Estimates from a network trained on simulations for known or invented materials:

| compound | symmetry | case | functional | remark | result |
|---|---|---|---|---|---|
| Hf3B2 | No. 127 | B/Hf site exchange, charge: 0 | ML-r²SCAN | - | formation energy of a pair of neighbouring anti-site defects 8.17 eV |
| P21212 Pd7Se4(010) on P3221 SiO2(10-10) | - | - | ML-r²SCAN+rVV10 with HSE06 band edges | this method failed a lab check | barrier height ΦBn 4.12 eV |
| InSe monolayer/Ti2CCl2 interface | - | - | ML-r²SCAN+rVV10 with HSE06 band edges | this method failed a lab check | barrier height ΦBn 0.70 eV |
| Cs3MgPaCdS6 | No. 82 | at 300 K | ML-r²SCAN+rVV10 | - | isotopically pure κph 0.89 W/mK |
| Ga2CuPd9S7 | No. 227 | - | ML-r²SCAN | - | electron-phonon resistivity at 300 K 127 micro-ohm cm |
| melt-quenched amorphous Ge10Si14Se76 | - | - | ML-r²SCAN+rVV10 | a learned potential made the glass | Young's modulus 12.1 GPa |
| Li3TeO3(OH) in bilayer form | - | - | ML-r²SCAN+rVV10 | this method failed a lab check | work of adhesion 0.290 J/m^2 |
| melt-quenched amorphous Zr0.88Al0.12O0.871N0.713 | - | - | ML-r²SCAN | a learned potential made the glass | static relative permittivity 27.1 |
| monoclinic Bi2Se3O10(100) on trigonal GeO2(10-11) | - | - | ML-r²SCAN+rVV10 | this method failed a lab check | interfacial work of separation 1.04 J/m^2 |
| a-HfO2/RuTa interface | - | - | ML-r²SCAN | a learned potential made the glass; this method failed a lab check | effective work function 3.92 eV |
| Dy21SiAg21Sb28P | No. 220 | - | ML-r²SCANh | - | clamped-ion dielectric permittivity ε(∞) 15.4 |
| SrxPb1−xZrO3 (x = 0.5)/KTaO3 heterostructure on a (001) SrSnO3 substrate | - | - | an ML model of a dielectric-dependent hybrid+SOC | this method failed a lab check | conduction-band offset (KTaO3 minus Sr0.5Pb0.5ZrO3) -1.46 eV |
| KAuFe2F8 | P-3 | - | ML-r²SCAN+U+rVV10 | - | average electron effective mass 17.2 m_e |
| LiGdMgN2 | No. 156 | magnesium on the gadolinium site | ML-HSE | further charges may be stable | (+/0) CTL above the VBM 0.04 eV |
| Pnma IrSi(010) on P213 ZrOS(110) | - | - | ML-r²SCAN+rVV10 with HSE06 band edges | this method failed a lab check | barrier height ΦBn 0.99 eV |
| La2Mg16Ag | R3m | Ag and Mg on each other's sites, charge: 0 | ML-r²SCAN | - | formation energy of a pair of neighbouring anti-site defects -0.21 eV |
| Mn4PdPt3 | No. 139 | (114)-oriented surface | ML-r²SCAN | - | work function φ 4.60 eV |
| Y3GaO6 | R-3 | interstitial Y | ML-DD-RSH-CAM | further charges may be stable | (0/−) CTL above the VBM 6.29 eV |
| α-SrBr2(110) with a tetragonal PrOCl(001) overlayer | - | - | ML-r²SCAN+rVV10 with HSE06 band edges | 4f levels left out | valence-band offset (PrOCl minus SrBr2) -0.65 eV |
| Ni2Cu5Sn6Sb2 | No. 164 | - | ML-r²SCAN | - | K0 91 GPa |
| SnO monolayer/NiTe2 interface | - | - | ML-r²SCAN+rVV10 with HSE06 band edges | this method failed a lab check | barrier height ΦBn 2.08 eV |
| AlxGa1−xN (x = 0.8125)/In0.125Al0.5Ga0.375N heterostructure on a (10−10) AlN substrate | - | - | ML-HSE06+SOC | this method failed a lab check | valence-band offset (Al0.8125Ga0.1875N minus In0.125Al0.5Ga0.375N) -0.57 eV |
| Sr2Ga5O9(OH) | No. 14 | - | ML-r²SCAN | - | effective mass of a hole (m*h) 13.8 m_e |
| Ba2MgCu4Al3 | P-4m2 | - | ML-r²SCAN | - | plasma frequency ωp 4.13 eV |
| tricadmium silicate | No. 129 | interstitial hydrogen atom | ML-DD-RSH-CAM | further charges may be stable | (+/0) CTL above the VBM 3.69 eV |
| PbI2 monolayer/ZrSiSe interface | - | - | ML-r²SCAN+rVV10 with HSE06 band edges | this method failed a lab check | barrier height ΦBn 0.70 eV |
| melt-quenched amorphous 47SnO2·35GeO2·18SiO2 | - | - | ML-r²SCAN | a learned potential made the glass | static relative permittivity 9.7 |
| Y2ScZn3Sn4 | No. 115 | - | ML-r²SCAN | - | plasma frequency ωp 3.79 eV |
| GaB | Cmcm | - | ML-r²SCAN, quasi-harmonic to first order | - | direction-averaged linear expansion coefficient αL(300 K) computed with the r2SCAN functional 14.4 ppm/°C |
| Ce3RhC4 | Immm | - | ML-r²SCAN | - | K0 115 GPa |
| Sc4TeS5 | No. 12 | sulfur vacancy | ML-HSE | further charges may be stable | (+/0) CTL above the VBM 0.65 eV |
| MgAs2 | No. 98 | - | ML-r²SCAN+rVV10 | - | modulus of rigidity 20.9 GPa |